W₄Al₂O₁₅ (space group P2₁/c, no. 14), interstitial hydrogen atom by ML-DD-RSH-CAM (remark: further charges may be stable) => (+/0) charge transition level above the VBM 5.08 eV
InHfS2 (space group P3m1), (11-20) surface by ML-r2SCAN+rVV10 => surface energy 0.67 J m-2
ML PbI₂ on an Ir(110) electrode by ML-r2SCAN+rVV10 with HSE06 band edges (remark: this method failed a lab check) => n-type SBH 0.57 eV
Sr₉Mg₂Zn₄Si₆Rh₃ (space group Pm, no. 6) by ML-r²SCAN => B_0 45.7 GPa